# Predictions of a model fitted to DFT (not simulated directly)

crystal  symmetry  system  functional  remark  result
triclinic Pb₇MgZr₈O₂₄  P1, #1  -  ML-r2SCAN  -  predicted bandgap energy 3.2 eV
AuSb3S6  P21/m  (001) surface, from the bulk band edges  ML-r2SCAN+rVV10  -  E_vac − E_VBM 5.5 eV
monoclinic Cs₈Au₃BrCl₃  C2/m, #12  -  ML-r2SCAN  -  predicted bandgap energy 0.0 eV
orthorhombic MnTeS  Pbca, #61  -  ML-HSE06  -  predicted bandgap energy 0.5 eV
monoclinic In₃₁TaP₁₆S₃₂  Cm, #8  (113̄) surface plane  ML-r2SCAN+rVV10  -  surface energy γ 0.5 J/m2
rhombohedral KZn₂(InO₃)H₂  R32, #155  (0001) surface plane  ML-r2SCAN  -  E_vac − E_VBM 3.7 eV
Zr3Ag on amorphous ZrO2 with 2 O/nm² between them  -  -  ML-r2SCAN  a learned potential made the glass  work of adhesion Wad for rigid separation 3.9 J/m2
rhombohedral KLaTe₂  R3̄m, #166  Sb-for-Te substitution (Sb_Te)  ML-r2SCAN+rVV10 with HSE06 band edges  further charges may be stable  (0/-) acceptor level above the valence band 0.8 eV
cubic Rh₄GeSb₁₂  Im3̄, #204  -  ML-r2SCAN  -  predicted bandgap energy 0.0 eV
CsMgRhCl6  P312  -  ML-HSE06  -  predicted bandgap energy 3.7 eV
amorphous Al0.9Si0.1S1.55 on 4H-SiC  -  -  ML-r2SCAN with hybrid band edges  a learned potential made the glass; this method failed a lab check  CBM of the insulator relative to the semiconductor 1.0 eV
glassy Si₀.₇₆Ti₀.₁₈B₀.₀₆O₀.₄₂₂N₁.₀₃₂  -  -  ML-r2SCAN with HSE06's shift  a learned potential made the glass; this method failed a lab check  predicted Tauc bandgap Eg 3.4 eV
Cd(C5H3O2N2)(N3)  Pm-3  -  ML-r2SCAN  -  static dielectric constant 4.5
Ce3SiO8  I-42m  La on Ce's site  ML-DD-RSH-CAM  further charges may be stable  (+/0) donor level above the valence band 1.2 eV
rhombohedral Ba₃La₃Pt₄  R3̄, #148  -  ML-r2SCAN+rVV10, quasi-harmonic to first order  -  r2SCAN-calculated average linear thermal expansivity at T = 300 K 13 ppm/K
YAgSn  P63mc  -  ML-r2SCAN  -  formation enthalpy -0.7 eV per atom